Machine-learning estimates, not calculations

Q: What does ML-HSE06 give for Fe occupying one Al site in the first coordination shell of the C-on-Al substitution in α-Al2O3 (R-3c)?
A: The binding energy when E_F lies at mid-gap is 1.1 eV.